Estimated by a model fitted to DFT

Calculations on the hexagonal LaCu2(10-11)/cubic SrMg(111) interface with ML-r2SCAN+rVV10 yield a work of interfacial separation of 1.68 J m⁻².

With ML-r2SCAN+rVV10, we obtain for the tetragonal Mo5Si3(100)/rhombohedral KPrO2(0001) interface (remark: this method failed a lab check: work of separation) a work of interfacial separation of 0.65 J m⁻².

With ML-r2SCAN+rVV10, we obtain for the hexagonal ZrB2(10-11)/tetragonal CoGa3(111) interface a work of interfacial separation of 2.59 J m⁻².

With ML-r2SCAN+rVV10, we obtain for I4/mmm NbGa3(101) on P63/mmc BN(0001) (remark: this method failed a lab check: work of separation) a work of interfacial separation of 0.33 J m⁻².

Calculations on the rhombohedral Pt3Te4(0001)/monoclinic MnPS3(001) interface with ML-r2SCAN+rVV10 (remark: this method failed a lab check: work of separation) yield a work of interfacial separation of 0.27 J m⁻².

With ML-r2SCAN+rVV10, we obtain for the cubic TmAu(111)/hexagonal NbB2(0001) interface a work of interfacial separation of 3.54 J m⁻².

With ML-r2SCAN+rVV10, we obtain for the tetragonal AgYTe2(101)/rhombohedral Cs2O(0001) interface a work of interfacial separation of 0.33 J m⁻².

Calculations on TaSi2(10−11) covered by Ni(111) with ML-r2SCAN+rVV10 (remark: this method has passed no lab check, and failed one on pairs that react) yield a work of separation (WoS) of 4.19 J m⁻².

Calculations on the pyrochlore Ca2Ta2O7(100)/orthorhombic Ag2O3(010) interface with ML-r2SCAN+rVV10 yield a work of interfacial separation of 1.41 J m⁻².

Calculations on the fcc Pd(100)/hexagonal ZnO(10-10) interface with ML-r2SCAN+rVV10 (remark: this method failed a lab check: work of separation) yield a work of interfacial separation of 1.91 J m⁻².

Calculations on Pbam Bi2Al4O9(010) on R-3m NaLuS2(10-14) with ML-r2SCAN+rVV10 yield a work of interfacial separation of 0.42 J m⁻².

With ML-r2SCAN+rVV10, we obtain for PbWO4(001) covered by Cu(111) (remark: this method failed a lab check: a work of adhesion's change between two substrates) a work of separation (WoS) of 0.8 J m⁻².